Estimated by a model fitted to DFT

With ML-predicted HSE06 hybrid DFT, we obtain for a Cl–Cl defect pair (Cl$_{C}$–Cl$_{C}$) in 4H-SiC (remark: shallow levels aren't counted) a (+1/0) level relative to the valence band maximum of 2.39 eV.
Calculations on Mg on Hf's site next to interstitial Ni in monoclinic HfO2 [P21/c] with ML-HSE06 hybrid DFT yield a binding energy E$_b$ (Mg$_{Hf}$′′ + Ni$_{i}^{•}$ ⇌ (Mg$_{Hf}$-Ni$_{i}$)′, > 0 is attractive) of 1.34 eV.
With ML-estimated HSE06 hybrid DFT, we obtain for Ba on Hf's site next to Mn on Hf's site in HfSiO4 [I41/amd] (remark: shallow levels aren't counted) a (-3/-4) level relative to the valence band maximum of 4.78 eV.
With ML-predicted HSE06 hybrid DFT, we obtain for a Ga–Na defect pair (Ga$_{Zr}$–Na$_{i}$) in monoclinic ZrO$_2$ [P2$_1$/c] a binding energy E$_b$ (Ga$_{Zr}$′ + Na$_{i}^{•}$ ⇌ (Ga$_{Zr}$-Na$_{i}$)$^{×}$, > 0 is attractive) of 0.83 eV.